Estimates for ideal, clean interfaces

Calculations on La(111) on Nb2C(01−12) (anti-CdI2 structure) with ML-r²SCAN+rVV10 (remark: this method has passed no lab check, and failed one on pairs that react) yield an interface separation energy of 2.75 J/m2.
Calculations on Zr-terminated CaZrO₃ (010) with a La (111) overlayer with ML-r²SCAN+rVV10 (remark: this method failed a lab check: a work of adhesion's change between two substrates) yield an interface separation energy of 1.55 J/m2.
With ML-r²SCAN+rVV10, we obtain for Fm-3m HfB12(100) on R-3m Sb(0001) a work of separation per unit area of 0.92 J/m2.
With ML-r²SCAN+rVV10, we obtain for the AlP (111)A (F4̄3m)/YSF (0001) (P6₃/mmc) interface a work of separation per unit area of 1.3 J/m2.
With ML-r²SCAN+rVV10, we obtain for Fddd Ag2SO4(001) on R-3 CaPtF6(01-12) a work of separation per unit area of 0.63 J/m2.
With ML-r²SCAN+rVV10, we obtain for the ZnWO₄ (110) (P2/c)/BeSe (110) (F4̄3m) interface a work of separation per unit area of 0.78 J/m2.
Calculations on the MoSi₂ (110) (I4/mmm)/AuSn (0001) (P6₃/mmc) interface with ML-r²SCAN+rVV10 yield a work of separation per unit area of 2.8 J/m2.
Calculations on I-42d CuInTe2(103) on R-3m CuInO2(11-20) with ML-r²SCAN+rVV10 yield a work of separation per unit area of 0.94 J/m2.